Estimates from a network trained on simulations for known or invented materials (not calculations)

Al3 In2 La1 Li6 (I4/mmm)
functional: ML-r²SCAN
shear elastic modulus: 33 GPa

Fd-3m C(111) on Pna21 CdP2(010), fit 2
functional: ML-r2SCAN+rVV10 with HSE06 band edges
valence band offset E<sub>v</sub>(C) − E<sub>v</sub>(CdP<sub>2</sub>): -0.5 eV

rock salt-type lithium fluoride (001) with a titanium(0001) overlayer
functional: ML-r2SCAN+rVV10
remark: this method failed a lab check
ideal work of separation: 0.5 J m⁻²

amorphous Si90Ti10 oxynitride with 57% N
functional: ML-r2SCAN+rVV10
remark: a learned potential made the glass
formation energy per atom (E<sub>form</sub>): -1.8 eV per atom

Ba1 I1 O6 Y1 (P312)
functional: ML-r²SCAN
average electron effective mass: 0.7 m_e

Ba1 Ca1 Te6 Tl8 (I4/m)
functional: ML-r2SCAN+rVV10
shear elastic modulus: 15 GPa

rhombohedral Ba<sub>2</sub>PCl(0001) with a cubic zirconium carbide (100) overlayer, lattice match 2
functional: ML-r2SCAN+rVV10 with HSE06 band edges
remark: this method failed a lab check
E<sub>c</sub> − E<sub>F</sub> at the interface: 1.1 eV

1L palladium diselenide/cobalt(10-10) interface
functional: ML-r2SCAN+rVV10
work of adhesion W<sub>adh</sub> for rigid separation: 3.6 J m⁻²

amorphous Fe71B23Mo6
functional: ML-r²SCAN
remark: a learned potential made the glass
formation energy per atom (E<sub>form</sub>): 0.0 eV per atom

crystalline Sn3Mo on amorphous HfO2
functional: ML-r²SCAN
remark: a learned potential made the glass
work of adhesion W<sub>ad</sub> for rigid separation: 0.6 J m⁻²

Cu2MgMn3O8 (P4332)
functional: ML-HSE06, on the structure from r2SCAN+U
optical dielectric constant: 9

NbIr contact on Ga<sub>2</sub>AsSb(110)
functional: ML-r²SCAN
γ<sub>int</sub>: 0.8 J m⁻²